Crystal  Symmetry  Functional  Energy distance from the lowest conduction band to the next [eV]
Cs3YS4  I212121  ML-r²SCAN+rVV10  0.32
Sr6H7BrO4  P21  ML-r²SCAN+rVV10  0.06
SbSeH  C2/m  ML-r²SCAN+rVV10  0.69
F4Hf4O16Sb3V  C2  ML-r2SCAN  0.10
C6H17Cl3TiO2P2  P-1  ML-r²SCAN+rVV10  0.01
BaF10Zr2  C2/c  ML-r2SCAN  0.02
C5H8IN3  P2_1/c  ML-r²SCAN+rVV10  0.00
C10H8ClN3O2Zn  P-1  ML-r²SCAN+rVV10  0.04
NaLi2Ce3Ag3F18  P-31c  ML-r²SCAN+rVV10  0.00
ordered YLiSe0.5S1.5  I4/mmm  ML-r2SCAN  0.24
LaRb2S4Sc  P2/m  ML-r²SCAN+rVV10  0.11
Mn2O6ScTa  P2_1/c  ML-r2SCAN  0.11